ML estimates for materials that may not exist (not first-principles results)

dibismuth trimolybdenum dodecaoxide (Bi$_{2}$Mo$_{3}$O$_{12}$) in P2$_{1}$/c, monoclinic, at 300 K; ML-DFT-r2SCAN; lattice thermal conductivity in 100 nm grains 0.90 W/(m K)
Ag$_{2}$MnGeS$_{4}$ in Cm, monoclinic, at 300 K; ML-r2SCAN+rVV10; lattice thermal conductivity in 100 nm grains 0.56 W/(m K)
Y$_{3}$MgAlS$_{7}$ in P6$_{3}$, hexagonal, at 300 K; ML-DFT-r2SCAN; lattice thermal conductivity in 100 nm grains 1.49 W/(m K)
Y(CO2)F in Cmcm, at 300 K; ML-DFT-r2SCAN; lattice thermal conductivity in 100 nm grains 3.81 W/(m K)
Ca7Zn7ReAs7O7 in P1, at 300 K; ML-DFT-r2SCAN; lattice thermal conductivity in 100 nm grains 1.52 W/(m K)
Ca$_{4}$TiO$_{5}$ in Cmcm, orthorhombic, at 300 K; ML-r2SCAN+U; lattice thermal conductivity in 100 nm grains 7.8 W/(m K)
C$_{13}$H$_{13}$OP in R3, rhombohedral, at 300 K; ML-DFT-r2SCAN; lattice thermal conductivity in 100 nm grains 1.27 W/(m K)
PtSF in P41212, at 300 K; ML-r2SCAN+U; lattice thermal conductivity in 100 nm grains 4.02 W/(m K)